crystal, space group, method, result
trigonal Mg2Hf(CN2)N2, "P-3m1, #164", ML-DFT (r2SCAN), c_v at 298 K 0.466 J g⁻¹ K⁻¹
tetragonal Cs2TlCdHgF7, "I4/mmm, #139", ML-r²SCAN + SOC, conduction-band spin splitting 0.0 meV
hexagonal Zr3IrPtIn3, "P-6, #174", ML-DFT (r2SCAN), imaginary part of the interband dielectric function at 1.25 eV 36.6
Fdd2 Y3Ge5(010) on Cmcm CaAg(010), -, ML-r²SCAN+rVV10, work function of the film minus that of the substrate 1.41 eV